Approximate values from a learned model for materials that may not exist:

GaTaO$_{4}$ (gallium tantalate) (P2/c, monoclinic), Si substituting for Ga (Si$_{Ga}$)
functional: ML-r2SCAN with HSE06 band edges
remark: further charges may be stable
transition level above valence band (+1/0): 4.68 eV

α-CaF$_{2}$(110) on top of trigonal InSiTe$_{3}$(0001)
functional: ML-r2SCAN+rVV10
remark: this method failed a lab check
work of separation: 0.26 J/m²

Hg0.25Zn0.75Te/MgSe on Hg0.25Zn0.75Te(001)
functional: ML-HSE06 + SOC
remark: this method failed a lab check
electron barrier from the first layer into the second: 0.34 eV

RuAl(110) on Pd2Si(11−21) (Fe2P structure)
functional: ML-r2SCAN+rVV10
remark: this method failed a lab check
work of separation: 3.56 J/m²